Estimates, from a fitted model

# ML-estimated modulus of elasticity [GPa]; ML-estimated Debye temperature θ_D [K]; ML-estimated indentation hardness [GPa]
Zr2C9V8N: 404 780 19.6
TeGa0.04Ge0.96: 54 217 1.05
Ba0.42Ni4Sb10.3Sn1.7: 109 254 4.70
TiCrO (F-43m): 265 585 9.7
NdAl0.57Ge1.43: 103 304 3.65
Ba0.92Ni4Sb6.53Sn5.47: 116 269 5.3
LaLu2Mg2V2O9: 203 469 11.5
Na6Br4O: 33.9 238 0.73